Machine-learning estimates, not calculations

With estimated r2SCAN, we obtain for Cd hopping via vacancies in GeO2 [P42/mnm] (rutile, on Ge's site, paired with a vacancy of Ge, charge -6) an activation energy for migration of 2.42 eV.
With surrogate r2SCAN, we obtain for the Fe_Zn-V_Zn pair, q = -2 in zinc-blende ZnTe a rate-limiting migration barrier of 1.27 eV.
Calculations on Au(i)^+3 in ZrO2 [P42/nmc] (tetragonal) with estimated HSE06 yield a migration barrier of 2.36 eV.
Calculations on Ni migration by the interstitial mechanism in Si [Fd-3m] (diamond-cubic, charge +1) with ML-predicted r2SCAN yield a migration enthalpy of 0.14 eV.
Calculations on interstitial In carrying total charge +1 in Cu2O (cuprite) with ML-r2SCAN yield an activation energy for migration of 0.4 eV.
Calculations on interstitial Mg atoms [0] in SiC (3C) with surrogate r2SCAN yield an energy barrier for diffusion (excluding formation) of 1.83 eV.
Calculations on As(O) diffusing via V(O), q = -1 in SnO2 (rutile) with ML-r2SCAN yield a migration barrier of 3.15 eV.
Calculations on F(i) [-1] in SrTiO3 [I4/mcm] (tetragonal) with ML-estimated r2SCAN yield an energy barrier for diffusion (excluding formation) of 0.97 eV.
With estimated HSE06, we obtain for Ca in interstitial configuration in the +2 charge state in zinc-blende CdTe a migration energy of 0.91 eV.
Calculations on S on Se moving with a neighbouring V_Se in the +2 charge state in ZnSe (zinc-blende) with surrogate r2SCAN yield a long-range migration barrier of 1.47 eV.
With estimated r2SCAN, we obtain for C on interstitial sites carrying total charge 0 in HfSiO4 [I41/amd] (zircon-type) a long-range migration barrier of 1.73 eV.
Calculations on migration of interstitial I in GaN [P63mc] (wurtzite, charge +1) with estimated HSE06 yield a migration barrier of 1.18 eV.
With surrogate r2SCAN, we obtain for Ta_int, q = +2 in HfZrO4 (ordered ferroelectric) a migration enthalpy of 2.24 eV.
Calculations on the Te_O–V_O complex in charge state +2 in MgO (rock-salt) with ML-predicted HSE06 yield a rate-limiting migration barrier of 3.37 eV.
Calculations on phosphorus migration by the vacancy mechanism in ZnO [P63mc] (wurtzite, on O's site, paired with a vacancy of O, charge +1) with ML-r2SCAN yield a migration barrier of 1.71 eV.
Calculations on migration of interstitial Se in Al2O3 [R-3c] (corundum, charge 0) with surrogate r2SCAN yield a diffusion barrier of 1.61 eV.
Calculations on W on interstitial sites in the +3 charge state in HfO2 [Pca21] (polar orthorhombic) with ML-predicted r2SCAN yield an activation energy for migration of 3.05 eV.
With ML-estimated r2SCAN, we obtain for Au migration by the interstitial mechanism in Y2O3 [Ia-3] (bixbyite, charge +3) a rate-limiting migration barrier of 1.4 eV.
Calculations on Zr atom at an interstitial site [+3] in ZnS [F-43m] (zinc-blende) with ML-predicted r2SCAN yield a hopping barrier for long-range diffusion of 1.45 eV.
Calculations on Au on interstitial sites [-1] in GaP [F-43m] (zinc-blende) with ML-estimated r2SCAN yield a migration energy of 0.68 eV.
With ML-predicted HSE06, we obtain for the Ti interstitial carrying total charge +3 in YOF [R-3m] (rhombohedral) a long-range migration barrier of 1.97 eV.
Calculations on Cu_Ge with a neighbouring V_Ge carrying total charge +1 in germanium with ML-r2SCAN yield a migration enthalpy of 0.82 eV.
With ML-estimated r2SCAN, we obtain for vacancy-mediated fluorine diffusion in W [Im-3m] (bcc, on W's site, paired with a vacancy of W) a diffusion barrier of 1.61 eV.
Calculations on Pd atom at an interstitial site in charge state +1 in bulk hexagonal BN with estimated HSE06 yield a migration enthalpy of 0.3 eV.